Estimates, from a fitted model

# ML-estimated lattice constant c [Å]; ML-estimated formation enthalpy [eV/atom]
trigonal Ba2SrMnTa2O9 (P-3m1, trigonal): 7.6, -3.19
tetragonal K6SiSeO8 (I41/amd, tetragonal): 12.3, -2.06
Ca3Mg12Fe4 (P63/mmc): 8.6, -0.01
CeTiZn11 (I4/mmm): 7.1, -0.24
rhombohedral Ba7Mo4Cl2O15 (R-3m, rhombohedral): 15.1, -2.76
Ba3Zn2Cu2P4 (P-3m1): 13.5, -0.85
Fe2Hf0.48Nb0.52 (P63/mmc): 7.0, -0.21
Na3LiW2H12Se14 (R3c): 11.6, -0.38
tetragonal BaMn1.6Zn0.4As2 (I4/mmm, tetragonal): 15.2, -0.83
LiV3Se2O12 (P63): 9.9, -1.86
hexagonal Ag2PSeO11 (P63, hexagonal): 9.1, -0.66
tetragonal TmCo9Si4 (I4/mcm, tetragonal): 9.6, -0.49
tetragonal GdCo0.3Ni0.7Si3 (I4mm, tetragonal): 13.6, -0.65
Os0.02Ru0.98 (P63/mmc): 5.5, -0.01
rhombohedral Li4HfSi2 (R-3m, rhombohedral): 19.9, -0.37
rhombohedral La0.5Yb0.5Ni3Al9.23 (R32, rhombohedral): 12.8, -0.48
rhombohedral YbHO2 (R-3m, rhombohedral): 10.4, -2.79
tetragonal ordered MgSn0.5Si0.5As2 (I-4, tetragonal): 11.6, -0.39
hexagonal TbCdSn (P63/mmc, hexagonal): 7.6, -0.59
tetragonal NaZn4N3 (P4/mmm, tetragonal): 9.8, -0.12
Bi6MgSr2V (I4/m): 6.5, -0.48
Tb3MnGaS7 (P63): 5.9, -1.82
Nd3B10Si4Rh29 (P4/nmm): 5.7, -0.63
CsMgCrF6 (P42/mnm): 7.9, -3.35